{"compound": "KHgTeO3", "space_group": "R-3m", "method": "ML-r²SCAN", "bulk modulus [GPa]": 26.3}
{"compound": "crystalline NbVN2 on amorphous Al2O3", "method": "ML-r²SCAN", "remark": "a learned potential made the glass", "work of separation with slabs frozen at the interface geometry [J/m²]": 1.43}
{"compound": "a-SiO2/a-HfO2 (oxide layer: 75% Tl + 25% Al)", "method": "ML-r²SCAN", "remark": "a learned potential made the glass; this method failed a lab check; the HfO2 is largely crystalline", "threshold voltage shift ΔV_th [V]": -1.035}
{"compound": "KNiTeO6", "space_group": "Pmma", "method": "ML-r2SCAN+U", "high-frequency dielectric constant ε_∞": 4.38}